{"formula": "orthorhombic RhGe4", "sg": "#68", "case": "germanium vacancy hopping, path: the easiest", "xc": "ML-r2SCAN on a learned potential's paths", "diffusion barrier [eV]": 0.46}